Neural-network predictions for real and hypothetical materials (not calculations)

ordered BeSe<sub>0.25</sub>S<sub>0.75</sub> [P-43m, cubic], germanium atom occupying a sulfur lattice site / an ML model of the study of a defect (r2SCAN+rVV10, against HSE06's band edges, with one trapped carrier's self-interaction removed) (remark: further charges may be stable) / defect's formation energy in mid-gap, under the growth that favours it 3.27 eV
Nb3Sb2Te5 [I-43m], N on Te's site, in the growth that favours it most / ML-r2SCAN with HSE06 band edges (remark: further charges may be stable) / formation energy with Fermi level in mid gap 4.46 eV
Na<sub>6</sub>MgAt<sub>8</sub> [Fm-3m, cubic], sodium antisite on the magnesium site, in the growth that favours it most / ML-r2SCAN with HSE06 band edges (remark: further charges may be stable) / formation energy with Fermi level in mid gap 0.16 eV
Sr<sub>2</sub>La<sub>4</sub>ScBiO<sub>11</sub> [P-1, triclinic], oxygen self-interstitial, in the growth that favours it most / ML-r2SCAN with HSE06 band edges (remark: further charges may be stable) / formation energy with Fermi level in mid gap -0.45 eV